Machine-learning estimates, not calculations

F-43m BeTe(110) on R-3m CaGa2As2(11-20)
functional: ML-predicted r2SCAN+rVV10
work of separation: 0.41 J/m²